A fitted model's guesses (not first-principles results)

ML-r2SCAN predicts that melt-quenched amorphous Ni₀.₈₄Pd₀.₁₆ (remark: a learned potential made the glass; the modulus is about 15% above a fully relaxed glass's) has a modulus of elasticity of 117 GPa.

ML-r2SCAN+rVV10 predicts that glassy Sn₀.₃₃As₀.₁₈Te₀.₀₅Se₀.₄₄ (remark: a learned potential made the glass) has a modulus of elasticity of 24.1 GPa.

ML-r2SCAN+rVV10 predicts that glassy Nb₀.₅₁La₀.₄₁Ta₀.₀₈O₂.₀₉ (remark: a learned potential made the glass) has a modulus of elasticity of 76 GPa.

ML-r2SCAN+rVV10 gives glassy titanium zirconium strontium aluminum oxynitride (Zr/(Ti+Zr+Sr+Al) = 0.26, Sr/(Ti+Zr+Sr+Al) = 0.22, Al/(Ti+Zr+Sr+Al) = 0.07, N/(N+O) = 0.41) (remark: a learned potential made the glass) a modulus of elasticity of 113 GPa.

ML-r2SCAN+rVV10 gives glassy hafnium silicon magnesium oxynitride (Si/(Hf+Si+Mg) = 0.3, Mg/(Hf+Si+Mg) = 0.07, N/(N+O) = 0.3) (remark: a learned potential made the glass) a modulus of elasticity of 143 GPa.

ML-r2SCAN+rVV10 predicts that amorphous Fe48Te27Bi20Ti5 oxide (remark: a learned potential made the glass) has a modulus of elasticity of 61 GPa.

ML-r2SCAN+rVV10 predicts that glassy Mo₀.₇₁H₀.₂₉ (mass density 2.279 g cm⁻³) (remark: a learned potential made the glass) has a modulus of elasticity of 204 GPa.

ML-r2SCAN+rVV10 predicts that glassy Ge₀.₆₄Hf₀.₂₉La₀.₀₇O₁.₉₆ (remark: a learned potential made the glass) has a modulus of elasticity of 79 GPa.